Surrogate-model predictions

ML-predicted HSE06 gives Nb substituting for Hf next to Ta at a Hf site in monoclinic HfO2 (remark: shallow levels aren't counted) a ε(+1/0) referenced to the valence band edge of 4.25 eV.
ML-estimated HSE06 gives the nearest-neighbour pair of the O interstitial and B on the Ga sublattice in wurtzite GaN (space group P63mc) (remark: shallow levels aren't counted) a +1/0 charge-state transition energy above the VBM of 0.62 eV.
surrogate HSE06 gives C on O's site next to Se on O's site in quartz (SiO2) (space group P3221) (remark: shallow levels aren't counted) a ε(+2/+1) referenced to the valence band edge of 2.2 eV.